Surrogate-model predictions

compound, system, functional, result
zinc-blende AlAs, O on interstitial sites [0], ML-r2SCAN, activation energy for migration 2.14 eV
β-Ga2O3, La on Ga's site next to Mg on Ga's site, ML-HSE06, binding energy (positive if they attract) (La_Ga(0) + Mg_Ga(0) → La_Ga–Mg_Ga(0)) 0.38 eV